Q: What does ML-r2SCAN meta-GGA give for the (001) facet of orthorhombic RhSi (Pnma)?
A: The surface energy γ is 1.86 J/m^2.